Estimates, from a fitted model

# ML-estimated volume per atom [Å³]; ML-estimated thermal conductivity [W/m·K]; ML-estimated Debye temperature [K]
EuCu3(OK)6Cl3 = 19.7, 2.1, 271
P2Te3 = 27, 1.6, 176
KNaNiC₄O₄ = 14.6, 2.8, 350
Cs₂MnH₁₂Se₂O₁₄ = 12.6, 1.0, 240
Al₁₂Ag₂Se₈N₁₂O₁₇ = 17.0, 3.0, 336
Ti₃H₁₄C₆N₂O₆ = 9.9, 2.5, 378
SbSe6ICl6 (P2/c) = 30, 0.55, 137
K₂C₁₇H₂₀O (P1, No. 1) = 9.9, 2.5, 267
C₂₄H₁₂Cl₄P₄O₂W₈ (P1̄, No. 2) = 14.0, 3.5, 229
HfRhIn = 18.5, 9, 237
BaEuHo₂Te₅ = 34, 0.8, 173
Y₄O₃ = 16.7, 13, 418
NaLuSe₂O₇ = 13.6, 2.0, 329
LaNiAl = 20, 8, 260
Ni₀.₉₁Cu₀.₀₉WO₄ = 10.7, 4.2, 422
Ag₈S₅Sr = 21, 0.30, 184
Eu₄AlSiNO₈ = 13.5, 3.4, 407
MgCu₀.₉₆Co₀.₀₄P = 15.1, 2.6, 410
NaGaH₆N₂ = 10.8, 2.2, 343
Cs₂AgVF₆ = 17.4, 1.0, 228
CeCr₂Ga₆ = 17.1, 11, 314
HoSeF = 21, 3.9, 274
Rb₂TiP₄Se₁₃ = 28, 0.77, 155
AgSiC₄H₈S₂F₆ = 12.3, 1.2, 204